| crystal | symmetry | case | theory | remark | result |
|---|---|---|---|---|---|
| CrB–CdTe (110) interface | - | - | ML-r2SCAN with HSE06 band edges | this method failed a lab check | electron injection barrier -0.1 eV |
| cubic SrF2 (110) grown on SrHfN2 (01-12) [R-3m] | - | - | ML-r2SCAN+rVV10 with HSE06 band edges | - | valence band offset of SrF2 with respect to SrHfN2 -5.8 eV |
| junction between In0.6875Ga0.3125As and In0.5625Ga0.4375As grown on GaSb(001) | - | - | ML-HSE06+SOC | this method failed a lab check | conduction band offset of In0.5625Ga0.4375As with respect to In0.6875Ga0.3125As 0.1 eV |
| Os3Al/a-SiO2 gate stack | - | - | ML-DFT-r2SCAN | a learned potential made the glass; this method failed a lab check | effective work function (EWF) 4.3 eV |
| Al5GaS2Se10Zn3 (100) surface | C2 | - | ML-r2SCAN+rVV10 | - | ionisation energy 6.1 eV |
| strontium selenide | P4/nmm | - | ML-DD-r2SCANH with spin-orbit coupling | - | predicted bandgap 3.6 eV |
| CaZr0.5Ge0.5O3/BaTiO3 on PrScO3(001) | - | - | an ML model of a dielectric-dependent hybrid+SOC | this method failed a lab check | conduction band offset of BaTiO3 with respect to CaZr0.5Ge0.5O3 -2.4 eV |
| junction between β-AlIn0.5Ga0.5O3 and β-Al0.75In0.5Ga0.75O3 grown on β-Al0.5In0.25Ga1.25O3(001) | - | - | an ML model of a dielectric-dependent hybrid+SOC | this method failed a lab check | valence band offset of β-AlIn0.5Ga0.5O3 with respect to β-Al0.75In0.5Ga0.75O3 -0.1 eV |
| amorphous K0.61Sn0.27Hf0.08Y0.04OxNy (N/(N+O) = 0.23) | - | - | ML-r2SCAN+rVV10 | a learned potential made the glass | elastic modulus (E) 44 GPa |
| Se2Ir2N | R-3m | (0001) surface | an ML model of the study of adsorption in HSE06+D4 (starting from r2SCAN's structures) | - | adsorption energy E_ads of CO calculated using HSE06 with the D4 dispersion correction -0.6 eV |
| SSe5Si3 | P4_2/m | - | ML-DFT-r2SCAN | - | bulk modulus K 9 GPa |
| monolayer PtTe2 on a Ru (10-10) electrode | - | - | ML-r2SCAN+rVV10 | - | rigid work of separation 2.3 J m-2 |
| AgAuGa2Sr | Imm2 | - | ML-DFT-r2SCAN | - | shear modulus of elasticity 21 GPa |
| Sn | C2/m | dilute Ag solute | ML-r2SCAN+rVV10 | - | solution enthalpy referenced to the pure solute element 0.6 eV |
| magnesium sulfide | P6_3mc | magnesium antisite on the sulfur site (Mg_S) | ML-r2SCAN with HSE06 band edges | further charges may be stable | acceptor ionization energy (0/-1) 4.2 eV |
| Ac2Fe5Pt4Si6Sm3 | R-3m | - | ML-DFT-r2SCAN | - | intraband plasma frequency 1.8 eV |